Calculated results with some random noise added

4H-SiC, As replacing Si neighboring S replacing C
functional: approximate HSE06
association energy (positive = bound) for Fermi level in the middle of the gap: -0.87 eV

monoclinic HfO<sub>2</sub> [P2<sub>1</sub>/c], F replacing O neighboring Sc replacing Hf
functional: approximate HSE06
remark: the host may rearrange around Sc_Hf(+1)
association energy (positive = bound) for Fermi level at the host's own trapped hole's level: -0.19 eV